KCuPd2S4 in Cmcm
functional: ML-r²SCAN with spin–orbit coupling
band gap Eg including spin-orbit coupling (r2SCAN): 0.47 eV

Cs4PdTa2S8 in P-1
functional: ML-r²SCAN with spin–orbit coupling
band gap Eg including spin-orbit coupling (r2SCAN): 1.91 eV

K2B4O5(OLi)4 in Pbcn
functional: ML-r²SCAN with spin–orbit coupling
band gap Eg including spin-orbit coupling (r2SCAN): 5.28 eV

Si7H12Cl3NO4S in P-1
functional: ML-r²SCAN with spin–orbit coupling
band gap Eg including spin-orbit coupling (r2SCAN): 5.21 eV

Sr2LaLi5Se6 in C2/m
functional: ML-r²SCAN with spin–orbit coupling
band gap Eg including spin-orbit coupling (r2SCAN): 2.46 eV

La2PbSe3 in Immm
functional: ML-r²SCAN with spin–orbit coupling
band gap Eg including spin-orbit coupling (r2SCAN): 0.87 eV

CaGePb2Cl8 in P1
functional: ML-r²SCAN with spin–orbit coupling
band gap Eg including spin-orbit coupling (r2SCAN): 2.93 eV

CsKRb2GeBr8 in C2/m
functional: ML-r²SCAN with spin–orbit coupling
band gap Eg including spin-orbit coupling (r2SCAN): 1.66 eV

BaCa2BeSe4 in Cmcm
functional: ML-r²SCAN with spin–orbit coupling
band gap Eg including spin-orbit coupling (r2SCAN): 2.13 eV

Fr2AgSb in Cmcm
functional: ML-r²SCAN with spin–orbit coupling
band gap Eg including spin-orbit coupling (r2SCAN): 1.10 eV

K6FeCuC2O10 in P21/c
functional: ML-r²SCAN with spin–orbit coupling
band gap Eg including spin-orbit coupling (r2SCAN): 1.41 eV

SrLaAuTe3 in Pnma
functional: ML-r²SCAN with spin–orbit coupling
band gap Eg including spin-orbit coupling (r2SCAN): 1.00 eV